# ML estimates for known or invented materials (not simulated directly)

The (010) surface of Cs3LiCu2In2S (space group Cmcm) was studied in ML-DFT-r2SCAN, where its ionization energy equals 1.76 eV.
Within ML-r2SCAN+U and PBEsol+U, TiV2MoO6 (space group R3) is found to have an optical dielectric constant of 11.5.
CoNbF6 (space group P-1) was studied in ML-r2SCAN+U (remark: without LO-TO splitting), where its top zone-centre optical mode equals 630 cm⁻¹.
NaCa4Mg2ScS8 (space group C2/m) (at 300 K) was studied in ML-DFT-r2SCAN, where its isotopically pure lattice thermal conductivity equals 5.2 W/m-K.
Cs3Y3TiMo8O32 (space group P2_1/c) was studied in ML-r2SCAN+rVV10, averaged at 300 K, where its direction-averaged hole mass equals 18.4 m_0.
Within ML-DFT-r2SCAN, La at infinite dilution in Al is found to have an E_sol relative to the pure solute element of 0.45 eV.
the a-HfO2/BaSc interface was studied in ML-DFT-r2SCAN (remark: a learned potential made the glass; this method failed a lab check), where its effective work function equals 3.24 eV.
Li2Sn2Te3 (space group P-3m1) was studied in ML-r2SCAN+rVV10, where its shear modulus equals 22.0 GPa.
an Ag3VTe4(110) slab (space group P-43m) was studied in an ML model of the study of adsorption in HSE06+D4 (starting from r2SCAN+rVV10's structures), where its ΔE_O* (HSE06+D4) equals 0.93 eV.
Within ML-DFT-r2SCAN, Sc5Al2 (space group Ibam) is found to have an enthalpy of formation of -0.27 eV per atom.
Within ML-r2SCAN+rVV10, a-W16Ge28Te56 (at.%) (remark: a learned potential made the glass) is found to have a Young's modulus E of 30.7 GPa.
A Si vacancy (VSi) in Na2MgSi (space group P-43m) was studied in ML-DD-RSH-CAM (remark: further charges may be stable), where its (0/1+) charge transition level above the VBM equals 0.47 eV.
amorphous Hf61La39 oxynitride with 50% N was studied in ML-r2SCAN with HSE06's shift (remark: a learned potential made the glass; this method failed a lab check), where its estimated Eg (Tauc) equals 3.14 eV.
Li2NpN2 (space group P-3m1) was studied in ML-DFT-r2SCAN, where its average electron effective mass equals 3.0 m_0.
Sr7SnP6 (space group Ibam) was studied in ML-r2SCAN+rVV10, where its average electron effective mass equals 0.57 m_0.
zinc(0001) on vanadium pentoxide (001) (shcherbinaite type) was studied in ML-r2SCAN+rVV10 (remark: this method failed a lab check), where its interface separation energy equals 0.65 J/m^2.